| Compound | Space group | Case | Method | Remark | Result |
|---|---|---|---|---|---|
| triclinic AlNbSe8W2 | P-1 | - | ML-r²SCAN+U | without LO-TO splitting | ω_max(Γ) 365 cm^-1 |
| hexagonal BBa3NdO3 | P6_3/mmc | (0001) facet | ML-r²SCAN+rVV10 | - | surface energy 0.5 J/m² |
| orthorhombic HfMgN2 | Pnma | T = 300 K | ML-r²SCAN | - | isotopically pure lattice thermal conductivity 25 W/m-K |
| amorphous SiO2/HfO2 with an oxide layer of 50% In and 50% Mg | - | - | ML-r²SCAN | a learned potential made the glass; this method failed a lab check; the HfO2 is largely crystalline | ΔVt -0.27 V |
| Ti2CuZn8 | P4/mmm | Zn migration by the interstitial mechanism, path: the easiest | ML-r²SCAN on a learned potential's paths | - | E_mig 0.1 eV |
| β-Al1.25In0.5Ga0.25O3/β-Ga1.5Al0.5O3 heterostructure (substrate: β-Al1.25Ga0.75O3(010)) | - | - | an ML model of a dielectric-dependent hybrid+SOC | this method failed a lab check | CBO (β-Al0.5Ga1.5O3 relative to β-Al1.25In0.5Ga0.25O3) 0.2 eV |
| CaV2Ru3 | P4/mmm | (100) surface | ML-r²SCAN | - | surface energy 2.0 J/m² |
| monoclinic In2S3 | Cc | S_In defect | ML-r²SCAN+rVV10 with HSE06 band edges | further charges may be stable | ε(+1/0) − Ev 0.6 eV |
| hexagonal Ga2LiN3Sr | P6_3/mmc | (11-22) facet | ML-r²SCAN | - | surface energy 1.0 J/m² |
| In(101)/GaPO4(01−12) (berlinite type) stack | - | - | ML-r²SCAN+rVV10 with HSE06 band edges | - | n-type SBH 2.3 eV |
| cubic Ba3NSb | Pm-3m | - | ML-r²SCAN | without LO-TO splitting | ω_max(Γ) 210 cm^-1 |
| In(101) on LaGaO3(120) (orthorhombic perovskite structure) | - | - | ML-r²SCAN+rVV10 | this method failed a lab check | work of separation W_sep 0.7 J/m² |
| amorphous As86La9Sr5 oxynitride with 20% N | - | - | ML-HSE06 | a learned potential made the glass | estimated Eg including tail states 3.6 eV |
| amorphous Al35Si29Ni21Ti15 oxide | - | - | ML-r²SCAN | a learned potential made the glass | εs 9 |
| Na3P | P63/mmc | - | ML-r²SCAN and r²SCAN+rVV10 | - | ε(0) 12 |
| Pd2B deposited on H-terminated diamond(110) | - | - | ML-r²SCAN with HSE06 band edges | this method failed a lab check | n-type SBH 4.8 eV |
| Mg3Zn4Ge2 | P-62m | - | ML-r²SCAN | - | plasma frequency 5.0 eV |
| single-layer TiS3 in contact with Nb2CS2 | - | - | ML-r²SCAN+rVV10 with HSE06 band edges | this method failed a lab check | n-type SBH 0.8 eV |
| P63/mmc K3As(0001) on Pm-3m BaSnO3(100), fit 2 | - | - | ML-r²SCAN+rVV10 with HSE06 band edges | - | VBO (K3As relative to BaSnO3) 2.4 eV |
| In0.375Al0.625P0.9375Sb0.0625/AlAs0.75Sb0.25 on In0.4375Ga0.5625As(001) | - | - | ML-HSE06+SOC | this method failed a lab check | VBO (In0.375Al0.625P0.9375Sb0.0625 relative to AlAs0.75Sb0.25) -0.2 eV |
| FeNbO4 | Pbcn | - | ML-r²SCAN+U | without LO-TO splitting | ω_max(Γ) 827 cm^-1 |
| Fm-3m NbN(100) on R-3m NaInS2(10-14) | - | - | ML-r²SCAN+rVV10 with HSE06 band edges | this method failed a lab check | n-type SBH 0.2 eV |
| triclinic C4Fr3Mn3O16Zn2 | P1 | - | ML-r²SCAN | - | ε(0) 7 |
| LaScO3/NaNbO3 heterostructure (substrate: LaScO3(001)) | - | - | an ML model of a dielectric-dependent hybrid+SOC | this method failed a lab check | VBO (LaScO3 relative to NaNbO3) -0.3 eV |